All results below come from a machine-learned surrogate that estimates what the named method would give; none is a calculation or measurement. Some random noise has been added.

Within estimated r2SCAN+rVV10, the film-substrate work of separation (including relaxation, with the impurity remaining on the surface where it is more stable) for Tl(0001) bonded to Mo2C(110) with 3/4 ML of fluorine in between (remark: this method has passed no lab check, and failed one on pairs that react) comes to 1.05 J m-2.
For the Ni(111)/β-silicon nitride-type Si3N4(0001) stack with nitrogen at 0.56 monolayer coverage between the layers (remark: this method failed its lab check), the work of separation (relaxed separated slabs minus the joined interface, per unit area, with the impurity on its preferred side) at the estimated r2SCAN+rVV10 level of theory is 1.81 J m-2.
With the estimated r2SCAN+rVV10 functional, the work of separation (relaxed separated slabs minus the joined interface, per unit area, with the impurity on its preferred side) for the Tl(0001)-on-B-terminated TaB2(0001) interface carrying fluorine at a dose of 1.3e15 cm^-2 (remark: this method has passed no lab check, and failed one on pairs that react) works out to 0.49 J m-2.
If you need the separation energy per unit area (after relaxation, impurity kept on the side that minimizes the energy) for a layer of Pt(001) on a substrate of TeO2(101) with 7.7 atoms/nm² of aluminum sandwiched between them (remark: this method failed a lab check: a work of adhesion's change between two substrates), estimated r2SCAN+rVV10 gives about 3.1 J m-2.
The value we adopt for the estimated r2SCAN+rVV10 relaxed separation energy per unit area of Co(0001) on tetragonal zirconia-type ZrO2(001) with 1.2e15 fluorine atoms per square centimetre trapped beneath the film (remark: this method failed a lab check: a work of adhesion's change between two substrates) is about 0.42 J m-2.
Question: For Mo(110) in contact with KCl(001) across an interface containing a sheet density of 1.2e15 silicon atoms per cm² (remark: not checked against measurements), what is the relaxed work of separation in estimated r2SCAN? Answer: 0.1 J m-2.
